Estimates only: a machine-learned model predicted what each named method would give, and no value below is a calculation or measurement. Some random noise has been added.

If you need the interface segregation energy (lowest-energy interface site minus semiconductor bulk site) for S on the Si sublattice at the interface that SiGe(001) forms with HfSi (remark: an idealized interface), ML-r2SCAN gives about -2.9 eV.
Result for an interstitial S atom as a nearest neighbour of an interstitial Au atom in SiGe, ordered as zinc blende (the real alloy is random), ML-HSE06 level, pair binding strength (energy by which the neutral pair lies below its separate neutral constituents): 0.88 eV.
Here the relaxed adhesion energy (work per area to split the interface, minimized over which surface keeps the impurity) for Ca(111) bonded to Al-ended Ti2AlC(0001) (211 MAX structure) with Mg at 6.2 atoms per nm² in between (remark: not checked against measurements) is given by ML-r2SCAN as 1.0 J/m2.
According to ML-HSE06, the neutral-interstitial binding energy for Zr at an interstitial site added to a vacancy whose nearest neighbours include one Te in Si equals 2.98 eV.
The value we adopt for the ML-HSE06 binding energy of substitutional As on the N site and the Li_Si substitutional defect on neighbouring sites in β-Si3N4 (remark: all defects neutral) is 4.3 eV.
The ML-HSE06 functional places the complex binding energy (sum of the two neutral formation energies minus that of the neutral pair) for a single Y atom replacing Si and interstitial Co side by side in silicon at 2.0 eV.
For reference, the ML-HSE06 pair dissociation energy (energy needed to split the neutral pair into isolated neutral defects) for a single Co interstitial adjacent to a single O interstitial in TiO2 (P42/mnm) is 2.8 eV.
In the ML-HSE06 description of the 1NN complex of a single Zr atom replacing Si with one vanadium atom in an interstitial position in SiGe (F-43m), the binding energy (drop in energy from two distant neutral defects to one neutral pair) is 1.41 eV.
Evaluating the neutral-pair binding energy (positive when the pair is more stable than its separate neutral parts) for rutile GeO2 containing an extra Cu atom between lattice sites and a single Mn atom replacing Ge as nearest neighbours with ML-HSE06 gives 3.1 eV.
The ML-HSE06 result for the binding energy (cost of moving the two defects far apart, all species neutral) of the Cr_Si substitutional defect and a single Li interstitial on neighbouring sites in SiGe (F-43m) is about 1.9 eV.
This section concerns a pair of adjacent defects in WSe2 (P63/mmc) comprising vanadium at an interstitial site and Sc occupying one W site, whose neutral-state binding energy in ML-HSE06 is 1.9 eV.
